Predictions of a model fitted to DFT.

With ML-DFT-r2SCAN, we obtain for the (0001) surface of Y8NTe4S3 [R-3m] an E_vac − EF of 4.34 eV. With ML-r2SCAN+rVV10 with HSE06 band edges, we obtain for Re(0001) on LaGaO3(010) (orthorhombic perovskite structure) a Schottky barrier to the conduction band of 2.51 eV. With ML-DFT-HSE06, we obtain for As on S's site in Sc4Tl3In3S6O9 [P6222] (remark: further charges may be stable) an acceptor ionization energy (-1/0) of 0.66 eV. With ML-DFT-r2SCAN, we obtain for Ag1 Ca1 O4 V1 [Cmcm, #63] an electronic dielectric constant of 4.20. With ML-DFT-r2SCAN, we obtain for Ca1 La2 Mn1 O6 [R3̄, #148] a ΔEf of -3.18 eV per atom. With ML-r2SCAN+rVV10, we obtain for La₂SiO₅(100) [P2₁/c] on a ZrO₂(001) [P4₂/nmc] substrate (remark: this method failed a lab check) an interfacial work of separation of 1.19 J/m^2. Calculations on V_Al⁰ in Al3 Co2 [P3̄m1, #164] (under aluminum-rich conditions) with ML-DFT-r2SCAN yield a formation energy of 3.16 eV. Calculations on Ba15Sr30Ca6Zr4 [C2/m] with ML-DFT-r2SCAN yield a bare plasma frequency ωpl of 1.00 eV. With ML-r2SCAN+rVV10, we obtain for Se3 Si1 Sn1 [P3̄1m, #162] (remark: without LO-TO splitting) a highest-frequency Γ mode without LO–TO splitting of 513 cm^-1. Calculations on the Ni–Mo antisite pair in Mo7 Ni24 Si1 Zr2 [I4₁md, #109] (charge: 0) with ML-DFT-r2SCAN yield a formation energy of a close antisite pair of 0.76 eV. With ML-DFT-r2SCAN, we obtain for Ac1 Co12 H12 [P31c, #159] a ΔEf of 0.00 eV per atom. Calculations on Al1 Mg4 Ni6 V1 Zn7 [P6₃/mmc, #194] with ML-DFT-r2SCAN yield a shear modulus G of 54 GPa. With ML-DFT-r2SCAN, we obtain for B3 O12 Ta1 V2 [P1, #1] a shear modulus G of 47.8 GPa. With ML-DFT-r2SCAN, we obtain for the (310) surface of ZrSb12O20 [I23] an ionization energy of 5.49 eV. Calculations on In2 Ir1 Sn1 [Cmcm, #63] with ML-DFT-HSE06 yield a predicted energy band gap of 0.00 eV. With an ML model of a dielectric-dependent hybrid + spin-orbit coupling, we obtain for a K₀.₅Ag₀.₅TaO₃/YLuO₃ heterostructure, pseudomorphic on Ba₀.₅Ca₀.₅HfO₃(001) (remark: this method failed a lab check) a conduction-band edge of the second layer above that of the first layer of 2.93 eV. Calculations on Na3CrN3 [Cmc21] with ML-DFT-r2SCAN yield a hole effective mass of 3.3 mₑ. With ML-r2SCAN+rVV10, we obtain for Cs3Rb3SrCl8 [R-3m] a hole effective mass of 7.2 mₑ. Calculations on amorphous Si74Al26 oxynitride with 10% N with ML-DFT-HSE06 (remark: a learned potential made the glass) yield a predicted band gap Eg including band-tail states of 5.21 eV. With ML-DFT-HSE06, we obtain for Ti_Mg in Mg1 Mo1 O4 [C2/m, #12] (remark: further charges may be stable) a (0/+1) CTL above the VBM of 4.34 eV. With ML-r2SCAN with HSE06 band edges, we obtain for a Fe₃Si contact on Si(001), with interfacial F (remark: this method failed a lab check) a Schottky barrier to the conduction band of 0.59 eV. Calculations on the (111) surface of Sc2NbRu3 [Pmma] with ML-DFT-r2SCAN yield an E_vac − EF of 3.77 eV. Calculations on Ca1 Mg1 Si4 [I4̄, #82] with ML-DFT-r2SCAN yield a shear modulus G of 28.6 GPa. With ML-r2SCAN with HSE06 band edges, we obtain for V_Al in Ag1 Al1 As1 K2 Sb1 [C2/m, #12] (defect formation energy minimized over growth conditions) (remark: further charges may be stable) a defect formation energy E^f for a mid-gap Fermi level of 1.65 eV. Calculations on TaMn4Ru [F-43m] with ML-DFT-r2SCAN (remark: without LO-TO splitting) yield a highest-frequency Γ mode without LO–TO splitting of 362 cm^-1. With ML-DFT-r2SCAN, we obtain for the (103) surface plane of La2 N2 Ni1 [I4/mmm, #139] a ΔE_ads(CO) at the r²SCAN level of -2.03 eV. With ML-r2SCAN+rVV10, we obtain for the (001) surface of In2GaP3 [I-4m2] a specific surface energy of 1.11 J/m^2. With ML-DFT-HSE06, we obtain for the (021) surface plane of S2 Te1 Zn3 [Cc, #9] (from the bulk band edges) an ionization energy of 6.15 eV. With ML-r2SCAN with hybrid band edges, we obtain for 4H-SiC covered by amorphous Ta₀.₉Ge₀.₁O₂.₄₅ (remark: a learned potential made the glass; this method failed a lab check) a conduction-band edge of the insulator above that of the semiconductor of 0.42 eV. Calculations on F4 Ge1 Ni1 [P1̄, #2] with ML-r2SCAN+U yield a CBM effective mass of 4.5 mₑ. With an ML model of a dielectric-dependent hybrid + spin-orbit coupling, we obtain for a BiInO₃/KTa₀.₅Nb₀.₅O₃ heterostructure, pseudomorphic on Ba₀.₅Ca₀.₅Sn₀.₇₅Ti₀.₂₅O₃(001) (remark: this method failed a lab check) a valence-band edge of the first layer above that of the second layer of 0.67 eV. With ML-r2SCAN+D3, we obtain for melt-quenched amorphous Ge₀.₁₁Sb₀.₁₃Se₀.₇₆ (remark: a learned potential made the glass) a form. energy of -0.09 eV per atom.